Rough figures, taken from calculations and perturbed at random

compound  space group  system  functional  remark  result
diamond cubic elemental silicon  -  vacancy neighboring an O interstitial defect (V_Si–O_i)  approximate DFT-HSE06  -  binding energy E_b for (V_Si-O_i)^{0} from V_Si^{0} + O_i^{0} (energy cost of separating the pair) 1.76 eV
wurtzite GaN  P63mc  B on Ga's site next to interstitial H  approximate DFT-HSE06  -  binding energy E_b for neutral pair from neutral constituents (energy cost of separating the pair) 1.54 eV
low quartz (silicon(IV) oxide)  -  C-for-O substitution neighboring a C-for-Si substitution (C_O–C_Si)  approximate DFT-HSE06  C_O–C_Si(+4) may not be converged; the host may rearrange around C_O–C_Si(+4)  binding energy E_b for (C_O-C_Si)^{4+} from C_O^{2+} + C_Si^{+} + h⁺ (energy cost of separating the pair) 3.21 eV
4H-carborundum  P63mc, #186  Ti-for-Si substitution neighboring a C self-interstitial (Ti_Si–C_i)  approximate DFT-HSE06  -  binding energy E_b for (Ti_Si-C_i)^{0} from Ti_Si^{0} + C_i^{0} (energy cost of separating the pair) 1.32 eV
monoclinic HfO2  P21/c  Nb on Hf's site next to a vacancy of Hf  approximate DFT-HSE06  Nb_Hf–v_Hf(-4) may not be converged; Nb_Hf–v_Hf can rearrange into a lower defect; v_Hf(-4) may not be converged  binding energy E_b for Fermi level at the conduction band minimum (energy cost of separating the pair) -0.36 eV
θ-aluminum(III) oxide  C2/m, #12  Hf-for-Al substitution neighboring an Al vacancy (Hf_Al–V_Al)  approximate DFT-HSE06  -  binding energy E_b for (Hf_Al-V_Al)^{0} from Hf_Al^{+} + V_Al^{-} (energy cost of separating the pair) 1.06 eV
monoclinic indium gallium zinc oxide  P2/m, #10  Al-for-Ga substitution neighboring a Ga vacancy (Al_Ga–V_Ga), modeled as an ordered alloy  approximate DFT-HSE06  Al_Ga–v_Ga can rearrange into a lower defect; v_Ga can rearrange into a lower defect  binding energy E_b for (Al_Ga-V_Ga)^{3-} from Al_Ga^{0} + V_Ga^{3-} (energy cost of separating the pair) -0.08 eV
diamond (carbon)  -  H interstitial defect neighboring a H interstitial defect (H_i–H_i)  approximate DFT-HSE06  -  binding energy E_b for neutral pair from neutral constituents (energy cost of separating the pair) 2.66 eV